Estimates, from a fitted model

ML-estimated forbidden gap [electron volts]
GaBa3Se4Br 2.89
BiAgNbCs3Se6 1.30
P1.8Ge0.2Se3 1.96
KBe2B0.94Au0.06O3F2 6.49
PbS0.8Se0.2 0.36
Ta2K3PS11 (Cc, #9) 2.27
BeMgEuSiSe5 2.45
Bi0.81Y0.19VO4 2.66